In place of calculations or measurements, all entries below give a machine-learned model's estimate of what the named method would yield. Some random noise has been added.

For Au(111) in contact with C40-type VSi2(0001) across an interface containing a sheet density of 1.9e14 H atoms per cm² (remark: not checked against measurements), the estimated r2SCAN relaxed separation work (lower of the values for leaving the impurity on the film or on the substrate) is about 1.8 J/m2.
Turning to tetragonal zirconia-type HfO2(001) coated with Ru(0001), with a sheet density of 1.3e15 O atoms per cm² at the boundary (remark: this method failed a lab check: a work of adhesion's change between two substrates), the estimated r2SCAN+rVV10 film-substrate work of separation (including relaxation, with the impurity remaining on the surface where it is more stable) amounts to 0.3 J/m2.
In the case of a layer of Cu(111) on a substrate of M′-fergusonite-type YTaO4(010) with 7.5 S atoms per square nanometre sandwiched between them (remark: not checked against measurements), the relaxed separation work (lower of the values for leaving the impurity on the film or on the substrate) from estimated r2SCAN is about 0.09 J/m².
Entry for the TiAl(101)/Hf-ended orthorhombic perovskite-type SrHfO3(101) stack with 6.8 atoms of Mn per square nanometre between the layers (remark: not checked against measurements): estimated r2SCAN work of separation (relaxed separated slabs minus the joined interface, per unit area, with the impurity on its preferred side) = 1.8 J/m².
Our estimated r2SCAN+rVV10 estimate of the relaxed work of adhesion for the interface between Pd(001) and rutile-type SnO2(101) containing 1.0e15 atoms/cm² of O (remark: this method failed a lab check: a work of adhesion's change between two substrates) is about 1.6 J/m2.
In the case of an overlayer of NiAl(110) on antifluorite-type Li2O(110) with F at 0.38 monolayer coverage at the buried interface (remark: not checked against measurements), the work of separation (relaxed, with the impurity staying on whichever surface gives the lower energy) from estimated r2SCAN is 1.14 J/m².
For TiN(001) on MnP-type NiGe(111) with 11.0 atoms/nm² of C trapped beneath the film (remark: this method has passed no lab check, and failed one on pairs that react), the estimated r2SCAN+rVV10 relaxed work of adhesion is 0.88 J/m2.
Estimated relaxed work of separation for Ga(010) on CoSi(001) (FeSi structure) with an amount of Cr equivalent to 1.50 ML trapped beneath the film (remark: this method has passed no lab check, and failed one on pairs that react) (estimated r2SCAN+rVV10): 3.7 J/m².
For a system consisting of the Ag(111)/RuO2(101) (rutile structure) stack with F at a dose of 3.1e14 cm^-2 between the layers (remark: this method has passed no lab check, and failed one on pairs that react), the estimated r2SCAN+rVV10 relaxed work of adhesion is 1.3 J/m2.
